Within ML-r2SCAN with HSE06 band edges, Si on N's site in Ga3WN5 (space group Cmc21) (remark: further charges may be stable) is found to have a (+1/0) CTL above the VBM of 1.58 eV.